Machine-learning estimates, not calculations

crystal & theory & remark & W$_{sep}$ [J/m^2] \\
\hline
SnO$_{2}$(100) [P4$_{2}$/mnm]/CdF$_{2}$(110) [Fm$\bar{3}$m] & surrogate r2SCAN+rVV10 & - & 1.33 \\
Al(111) [Fm$\bar{3}$m]/Ca$_{2}$Ge(011) [Pnma] & surrogate r2SCAN+rVV10 & this method failed a lab check: work of separation & 1.21 \\